Machine-learning estimates, not calculations

According to surrogate r2SCAN+rVV10, a film of ZrH₂(101) on Sr₂ZnN₂(001) (remark: this method failed a lab check: work of separation) has an interface separation energy of 1.06 J/m².